Estimates, from a fitted model

# ML-estimated coefficient of thermal conductivity [W/(m K)]; ML-estimated formation enthalpy [eV/atom]; ML-estimated volume per atom [Å^3]; ML-estimated bulk modulus K [GPa]
NaGdTi2O6 is 1.95, -3.3, 11.5, 170
Ba2AlSbS5 is 0.80, -1.6, 27, 37
Rb2AgBiI6 is 0.307, -0.9, 42, 18
Na2ZnSnS4 is 1.94, -1.0, 24, 30
TlClO is 2.13, -0.9, 20, 42
FeMgO4Si is 3.35, -2.7, 10.4, 140
BaZr0.1Ti1.9O5 is 2.11, -3.4, 12.8, 120
Pb0.4Sn0.6S is 0.54, -0.53, 25, 40
osmium tribromide is 2.71, -0.36, 27, 19
ZnSn0.97Ge0.03PAs is 3.82, -0.27, 24, 66
Sr3.6Eu0.4PrB3O10 is 1.68, -3.2, 13.7, 90
Sr(HO)2 (P-3m1) is 8.5, -2.0, 12.0, 31
Sn3PdP4 is 11.2, -0.24, 21, 75
CaP2O4 is 3.79, -2.6, 14.0, 47
LiSb2 is 6.5, -0.30, 25, 33
Zr0.97Ta0.15Ir0.98Sb0.9 is 6.3, -1.0, 20, 160